Machine-learning estimates, not calculations

zircon (ZrSiO4), titanium–zinc complex (Ti_Zr–Zn_Si)
functional: ML-hybrid DFT (HSE06)
binding energy for (Ti_Zr–Zn_Si)′′′ from Ti_Zr′ + Zn_Si′′ (> 0 is attractive): -0.51 eV

3C-silicon carbide, diffusion of the Ba_C-V_C complex, +2 charge state
functional: ML-DFT (r2SCAN)
migration barrier: 5.56 eV

gallium(III) phosphide, molybdenum–tungsten complex (Mo_Ga–W_Ga)
functional: estimated hybrid DFT (HSE06)
binding energy for neutral pair from neutral constituents (> 0 is attractive): 0.58 eV

diamond (carbon), beryllium–nickel complex (Be_C–Ni_i)
functional: ML-hybrid DFT (HSE06)
binding energy for (Be_C–Ni_i)′ from Be_C′′ + Ni_i• (> 0 is attractive): 3.77 eV

anatase titania (I41/amd), niobium–antimony complex (Nb_Ti–Sb_Ti)
functional: ML-predicted hybrid DFT (HSE06)
binding energy for neutral pair from neutral constituents (> 0 is attractive): -0.09 eV

monoclinic hafnia (P21/c), arsenic–nitrogen complex (As_O–N_i)
functional: ML-estimated hybrid DFT (HSE06)
binding energy for (As_O–N_i)•••••• from As_O•••• + N_i•• (> 0 is attractive): 0.34 eV

h-boron nitride (P63/mmc), defect pair of a beryllium interstitial defect and a vanadium interstitial defect
functional: ML-hybrid DFT (HSE06)
remark: shallow levels aren't counted
(2+/3+) triple donor level above the valence band: 1.7 eV

zinc-blende InP (F-43m), As on In's site next to Re on In's site
functional: ML-predicted hybrid DFT (HSE06)
binding energy for neutral pair from neutral constituents (> 0 is attractive): 0.29 eV

θ-aluminum oxide, diffusion of the Re_Al-V_Al complex, -4 charge state
functional: ML-estimated hybrid DFT (HSE06)
migration barrier: 2.62 eV

rhombohedral yttrium oxyfluoride, migration of the zirconium interstitial, +2 charge state
functional: ML-predicted hybrid DFT (HSE06)
migration barrier: 1.8 eV

HZO (Pc), yttrium–beryllium complex (Y_Hf–Be_i), ordered arrangement of the alloy atoms
functional: ML-estimated hybrid DFT (HSE06)
binding energy for (Y_Hf–Be_i)• from Y_Hf′ + Be_i•• (> 0 is attractive): 0.47 eV

fluorite-type calcium fluoride, migration of the tantalum interstitial, +1 charge state
functional: estimated DFT (r2SCAN)
migration barrier: 1.56 eV

germanium, gallium–yttrium complex (Ga_Ge–Y_Ge)
functional: estimated hybrid DFT (HSE06)
remark: shallow levels aren't counted
(2-/-) double acceptor level above the valence band: 0.44 eV

alpha-quartz silicon dioxide (P3221), beryllium–vacancy complex (Be_Si–V_Si)
functional: ML-hybrid DFT (HSE06)
remark: shallow levels aren't counted
(2-/-) double acceptor level above the valence band: 3.6 eV

zinc telluride, migration of the scandium interstitial, +1 charge state
functional: estimated DFT (r2SCAN)
migration barrier: 1.14 eV

sinoite (disilicon dinitride oxide), iron–selenium complex (Fe_Si–Se_N)
functional: ML-estimated hybrid DFT (HSE06)
binding energy for (Fe_Si–Se_N)× from Fe_Si′ + Se_N• (> 0 is attractive): 1.33 eV

α-quartz GeO2 (P3121), vacancy of O next to interstitial Ni
functional: ML-predicted hybrid DFT (HSE06)
binding energy for (V_O–Ni_i)• from V_O× + Ni_i• (> 0 is attractive): 0.8 eV

zircon-type hafnium orthosilicate, chlorine–carbon complex (Cl_O–C_i)
functional: ML-hybrid DFT (HSE06)
binding energy for (Cl_O–C_i)′ from Cl_O• + C_i′′ (> 0 is attractive): 1.82 eV

silicon, platinum–chlorine complex (Pt_Si–Cl_i)
functional: ML-predicted hybrid DFT (HSE06)
remark: shallow levels aren't counted
(-/0) acceptor level above the valence band: 0.93 eV

2H-tungsten diselenide, boron–silicon complex (B_W–Si_W)
functional: estimated hybrid DFT (HSE06)
remark: shallow levels aren't counted
(2-/-) double acceptor level above the valence band: 0.68 eV

zinc(II) oxide, magnesium–cobalt complex (Mg_Zn–Co_i)
functional: ML-hybrid DFT (HSE06)
remark: shallow levels aren't counted
(+/2+) double donor level above the valence band: 1.26 eV

monoclinic gallium(III) oxide, sodium–sodium complex (Na_Ga–Na_Ga)
functional: surrogate hybrid DFT (HSE06)
remark: shallow levels aren't counted
(4-/3-) transition level above the valence band: 2.57 eV

zinc-blende ZnS (F-43m), Ga on Zn's site next to La on Zn's site
functional: ML-predicted hybrid DFT (HSE06)
binding energy for Fermi level at the valence band maximum (> 0 is attractive): -0.24 eV

aluminum nitride, boron–iron complex (B_Al–Fe_i)
functional: surrogate hybrid DFT (HSE06)
binding energy for (B_Al–Fe_i)′ from B_Al× + Fe_i× + e⁻ (> 0 is attractive): 0.92 eV